Machine-learning estimates, not calculations

Crystal, Space group, Case, Functional, Remark, Result
bixbyite In2O3, Ia-3, Re on In's site next to Zr on In's site, estimated HSE, shallow levels aren't counted, (+4/+3) thermodynamic transition level above the valence band edge 1.58 eV
ferroelectric orthorhombic HfO2, -, complex of a substitutional Si impurity at the Hf site and the Be interstitial, ML-HSE, shallow levels aren't counted, (0/−2) thermodynamic transition level above the valence band edge 5.17 eV
α-quartz SiO2, -, complex of a substitutional Al impurity at the Si site and a substitutional Ca impurity at the Si site, ML-estimated HSE, shallow levels aren't counted, (−1/−2) thermodynamic transition level above the valence band edge 3.52 eV
ZnSe, -, complex of a substitutional As impurity at the Zn site and a substitutional Fe impurity at the Zn site, ML-HSE, -, "complex binding energy ((As_Zn–Fe_Zn)′ formed from As_Zn′ + Fe_Zn×, positive if bound) 0.22 eV"